Estimates, from a fitted model

For each compound: ML-estimated H_V [GPa]; ML-estimated incompressibility [GPa]; ML-estimated linear thermal expansion coefficient [10⁻⁶/K]; ML-estimated ΔH_f [eV/atom]; ML-estimated coefficient of thermal conductivity [W/(m K)]
CrLi₃S₄ = 1.9, 26.7, 18.8, -1.1, 3.09
Mn6Pd16Ge7 = 2.8, 136, 15.8, -0.50, 13.3
Ce7Ni6.7Si1.3In6 = 4.8, 80, 13.5, -0.56, 1.84
LaHo₂TaSe₃O₁₃ = 4.4, 88, 11.5, -2.5, 1.44
Sc₂Rh₅GaC₂ = 7.5, 215, 9.7, -0.73, 12.4
Al₂B = 6.0, 114, 14.0, -0.10, 164
germanium carbide (GeC) = 24, 198, 3.4, 0.12, 536
SnGdCuSe₃ = 1.8, 48.6, 13.5, -1.1, 0.75
Ta₀.₆Ti₀.₄MnGe = 8, 168, 10.7, -0.44, 4.89
Gd4.52CoMg0.48 = 1.7, 42.5, 13.9, -0.16, 1.68
EuYAgS₃ = 2.0, 58, 11.8, -1.9, 1.21
Pt0.48Rh0.52 = 0.77, 275, 8.7, -0.01, 113
Nb₃S₄ = 5.9, 102, 9.9, -1.2, 3.27
Ta₀.₈Hf₀.₂Ni₁.₀₀₉Sn = 6.5, 153, 9.2, -0.36, 6.3
trigonal Sr₂(CN₂)F₂ (P3̄m1, trigonal) = 2.9, 60, 15.6, -2.3, 2.90
YPtB₄ = 20, 198, 7.4, -0.64, 21.7
Dy₂Pd₅Ge₆Pb₂ = 4.0, 105, 13.8, -0.62, 10.9
K₁₂Mg = 0.14, 3.86, 60.4, 0.01, 51
FeCoRePd = 4.0, 230, 10.0, -0.01, 25.5
Ti₁.₀₃₈Al₁.₅₆Sc₀.₃₉Si₀.₀₁₂ = 4.3, 100, 12.1, -0.47, 28.2
Nb₆Fe₇ = 13, 218, 9.3, -0.11, 8.0
Pt₃Fe₄ = 4.0, 211, 10.7, -0.20, 37.3
Y₃In₇Au₂ = 2.7, 73, 16.1, -0.59, 22.8
MoO6ScSm = 6.4, 127, 7.8, -3.1, 2.65
Mn11Ni = 5.5, 108, 16.3, -0.07, 11.3
GeCoS3 = 3.0, 36.2, 13.0, -0.51, 4.45
Fe₀.₉₃Co₀.₀₇ = 2.8, 158, 11.4, 0.00, 59
Fe₂MoSi₄ = 11, 195, 9.3, -0.37, 9.4
magnesium germanium arsenide (MgGeAs₂) = 5.5, 63, 5.2, -0.34, 8.4
Tl₃PO₃ = 1.5, 26.3, 22.3, -1.4, 0.90
Nb₇.₄Co₅.₆ = 10, 209, 9.4, -0.13, 8.3
In2Ru2O7 (Fd-3m) = 13, 213, 6.2, -1.5, 5.3